Estimated by a model fitted to DFT

With ML-HSE06, we obtain for a cobalt interstitial beside substitutional arsenic on the silicon sublattice in silicon a E_B (neutral) of 0.22 eV.
Calculations on the Mg_Si-Na_Si pair in quartz (SiO2) (P3221) with ML-predicted HSE06 (remark: shallow levels aren't counted) yield a CBM-referenced depth of ε(0/-1) of 5.67 eV.
With ML-estimated HSE06, we obtain for a F atom at an interstitial site next to interstitial N in monoclinic HfO2 a binding energy for all-neutral constituents of 2.26 eV.
Calculations on B replacing a Ga atom paired with a Cl_O substitution in β-Ga2O3 with surrogate HSE06 (remark: shallow levels aren't counted) yield a transition level for +2/+1 relative to the VBM of 0.13 eV.
With ML-estimated HSE06, we obtain for Ca substituting for Si adjacent to the F_i defect in 4H-SiC (P63mc) (remark: shallow levels aren't counted) a position of the -1/-2 level above the VBM of 1.97 eV.
Calculations on the +4 state of Pd interstitial in Al2O3 (R-3c) (corundum) with estimated r2SCAN yield a rate-limiting migration barrier of 4.16 eV.
Calculations on Si at a site normally held by Zr adjacent to the Li_Zr substitutional defect in monoclinic ZrO2 with surrogate HSE06 yield a pair binding energy (Li_Zr(-1) + Si_Zr(0) → Li_Zr–Si_Zr(-1)) of 1.13 eV.